Values estimated by a neural network for real and hypothetical materials:

| crystal | space group | case | theory | work function Φ [eV] |
|---|---|---|---|---|
| KBaPu2Ag2Te6 | I4mm | (001) surface | ML-r2SCAN+rVV10 | 2.89 |
| CoV4C3 | No. 156 | (10-10) face | ML-r2SCAN | 4.03 |